Surrogate-model predictions

bcc Nb(100) deposited on cubic Sr$_3$SnO(100)
functional: ML-r2SCAN+rVV10
work of separation: 1.9 J/m²

cubic TaC(100) deposited on chalcopyrite CuAlTe$_2$(001)
functional: ML-r2SCAN+rVV10
remark: this method failed a lab check: work of separation
work of separation: 0.62 J/m²

Pm-3m Sr3SnO(100) on P-62m TaN(10-11)
functional: ML-r2SCAN+rVV10
work of separation: 2.03 J/m²

I41md NbP(103) on R-3 Pd20Te7(11-20)
functional: ML-r2SCAN+rVV10
work of separation: 2.48 J/m²